# Estimates from a network trained on simulations for known or invented materials (not simulated directly)

* cubic ZrPd$_4$Ga [F$\bar{4}$3m]: ML-DFT (r2SCAN) bulk modulus (K) 165 GPa
* orthorhombic Al$_3$Ni$_2$Pd$_{28}$Au$_{15}$ [Imm2]: ML-DFT (r2SCAN) atomic volume 15.5 Å³ per atom